# Learned estimates of DFT results (not calculations)

At the ML-r²SCAN level, orthorhombic Ti2Ni2Pd in Pna2_1, No. 33 shows an absorption of a small sphere in water (700 to 1350 nm) of 4.74 μm²/μm³.

According to ML-r2SCAN+U, LiMgO2 in P21/c has a predicted gap slope with log volume of -2.66 eV.